A silver interstitial defect in AlPaO4 (I41/amd, No. 141) was studied in an ML model of the study of a defect (r2SCAN, against HSE06's band edges) (remark: further charges may be stable), where its E_f(defect) at EF = (EV + EC)/2 for the most favorable chemical potentials equals 4.4 eV.